Surrogate-model predictions

We ran estimated r2SCAN+rVV10 on the interface between gold(001) and rhodium silicide (001) (remark: this method has passed no lab check, and failed one on pairs that react) and found that its work of separation W_sep is 2.39 J m-2.
We ran estimated r2SCAN+rVV10 on Fddd InOF(011) on I-42d CuGaSe2(110) and found that its work of separation W_sep is 0.61 J m-2.